Estimated by a model fitted to DFT

According to estimated r2SCAN, the O interstitial in charge state -2 in zinc-blende GaAs has a migration barrier of 1.76 eV.

At the ML-estimated r2SCAN level, vacancy-assisted Fe on Sc sites (with V_Sc) in charge state -3 in Sc2O3 in Ia-3 (bixbyite) shows a migration barrier of 2.38 eV.

According to ML-predicted r2SCAN, O migration by the vacancy mechanism in CdTe in F-43m (zinc-blende, on Te's site, paired with a vacancy of Te, charge 0) has a rate-limiting migration barrier of 1.7 eV.

According to ML-estimated HSE06, an extra, interstitial Na atom beside substitutional S on the Si sublattice in diamond cubic Si in Fd-3m has an equilibrium binding energy at the conduction band's bottom of 0.78 eV.

At the ML-HSE06 level, the nearest-neighbour configuration of Cu on the Ge sublattice and a single C interstitial in zinc-blende SiGe in F-43m (an ordered alloy) (remark: shallow levels aren't counted) shows a E(-1/-2) − E_VBM of 0.93 eV.

At the ML-estimated r2SCAN level, S(i) in charge state 0 in Y3Al5O12 (garnet) shows a diffusion barrier of 0.85 eV.

At the ML-HSE06 level, the Be_i-Li_i complex in rutile SnO2 shows a binding energy (positive if they attract) (Fermi level at mid-gap) of -0.58 eV.

At the ML-predicted HSE06 level, the Li_Mg substitutional defect adjacent to the Zr-on-Mg substitution in MgO in Fm-3m (remark: shallow levels aren't counted) shows a depth of the +1/0 level below the CBM of 1.37 eV.